At the ML-HSE06 + SOC level, the junction between Si₀.₂₈₁₂₅Ge₀.₇₁₈₇₅ and Si₀.₆₈₇₅Ge₀.₃₁₂₅, coherently strained to (001)-oriented Si (remark: this method failed a lab check) shows a VBM of Si₀.₂₈₁₂₅Ge₀.₇₁₈₇₅ relative to Si₀.₆₈₇₅Ge₀.₃₁₂₅ of 0.43 eV.
According to ML-GW (G0W0 from r2SCAN), Y₂Ge₃O₉ (P6₃/m, no. 176) has a predicted band gap of 6.72 eV.
According to ML-r²SCAN, cobalt silicide (Co₁₁Si₂₈) (R3̄m, no. 166) has a modulus of elasticity in shear of 81 GPa.
At the ML-r2SCAN+rVV10 level, a neutral tin vacancy defect in RbGa₄SnSb₂Te₂ (I4̄, no. 82) (Sn-rich growth conditions) shows an E_form of 1.00 eV.
According to ML-RPBE, a (001)-oriented GeO₂ surface (C2/m, no. 12) has a NH₂ adsorption energy using the revised PBE functional of Hammer, Hansen and Nørskov of 1.14 eV.
According to ML-r²SCAN, BaCa2H6 (P4/nmm) has an average electron effective mass of 0.57 m0.
According to ML-r2SCAN with HSE06 band edges, Ni on Ta's site in AlTaO4 (I41md) (remark: further charges may be stable) has an acceptor level (-/0) above Ev of 0.84 eV.
At the ML-HSE06 + SOC level, the junction between In₀.₁₂₅Ga₀.₈₇₅As₀.₁₂₅Sb₀.₈₇₅ and gallium antimonide, coherently strained to (001)-oriented GaAs (remark: this method failed a lab check) shows a VBM of In₀.₁₂₅Ga₀.₈₇₅As₀.₁₂₅Sb₀.₈₇₅ relative to GaSb of -0.04 eV.
At the ML-r²SCAN level, a neutral carbon vacancy defect in tantalum lithium carbide (Ta₂LiC₃) (Immm, no. 71) (C-rich growth conditions) shows an E_form of -0.42 eV.
According to ML-HSE, SrSe₂O (P2₁, no. 4) has a predicted band gap of 1.85 eV.
According to ML-r2SCAN+rVV10, Cs₂MgH₂At₂ (I4/mmm, no. 139) has an E_form of -0.87 eV/atom.
At the ML-RPBE level, the (101̄1) surface plane of tin oxide (Sn₃O₈) (R3̄, no. 148) shows an OH adsorption energy using the revised PBE functional of Hammer, Hansen and Nørskov of 1.11 eV.
At the ML-r2SCAN with HSE06 band edges level, a rhenium diboride/AlGaN₂ (0001̄) Schottky contact (remark: this method failed a lab check) shows a Schottky barrier height for electrons of 1.62 eV.
According to ML-GGA-PBEsol, the (100) surface plane of strontium palladium fluoride (SrPd₄F₁₂) (Im3̄, no. 204) has a surface energy of 0.45 J/m^2.
According to ML-r2SCAN+rVV10, the CaAg (111) (Cmcm)/KNdS₂ (101̄4) (R3̄m) interface (remark: this method failed a lab check) has a work of separation of 0.72 J/m^2.
According to ML-r2SCANh, Zn₅O₄S (Cmc2₁, no. 36) has a static dielectric constant of 8.6.
At the ML-HSE level, ZnIn₆Sn₅ intermetallic (Cmmm, no. 65) shows a predicted band gap of 0.00 eV.
According to ML-r2SCAN+U, Sr₂Li₃CdSbO₉ (P1̄, no. 2) has a mh* of 4.8 m0.
According to ML-r²SCAN, the (021) surface plane of strontium titanium osmium oxide (SrTiOsO₆) (C2, no. 5) (from the bulk band edges) has a valence band maximum below the vacuum level of 5.64 eV.
At the ML-r2SCAN+rVV10 level, the hafnium (0001)/single-layer gallium(II) sulfide contact shows a work per unit area to rigidly separate the interface of 5.47 J/m^2.
At the ML-r²SCAN level, boron in tantalum at 700 K shows a Gibbs energy of GB segregation of -2.59 eV.
According to ML-r²SCAN, the (10-10) surface of Tb5Cu3B (P63/mcm) has an electron work function of 3.30 eV.
At the ML-r²SCAN level, Sc6Sn2Si (P-62m) shows a predicted band gap of 0.00 eV.
According to ML-HSE06 + SOC, the junction between In₀.₁₈₇₅Al₀.₈₁₂₅As and In₀.₁₂₅Al₀.₁₂₅Ga₀.₇₅As₀.₉₃₇₅Sb₀.₀₆₂₅, coherently strained to (001)-oriented GaAs (remark: this method failed a lab check) has a VBM of In₀.₁₈₇₅Al₀.₈₁₂₅As relative to In₀.₁₂₅Al₀.₁₂₅Ga₀.₇₅As₀.₉₃₇₅Sb₀.₀₆₂₅ of -0.49 eV.